Estimates for ideal, clean interfaces

When orthorhombic BaI2(100) with a TiSi2(010) [Cmcm] overlayer is calculated with surrogate r2SCAN+rVV10 (remark: this method failed a lab check: work of separation), the separation work is 0.6 J/m^2.
We ran surrogate r2SCAN+rVV10 on rutile RuO2(110) with a fcc Pb(100) overlayer and found that its separation work is 1.4 J/m^2.